Machine-learning estimates (not calculations):

When Zr4Sc4AlCoPd2 (space group R-3m, rhombohedral) is calculated with ML-r2SCAN, the bulk-to-shear modulus ratio is 2.64.
When Sr2BiNiTe5 (space group Fmm2, orthorhombic) is calculated with ML-r2SCAN, the bulk-to-shear modulus ratio is 2.30.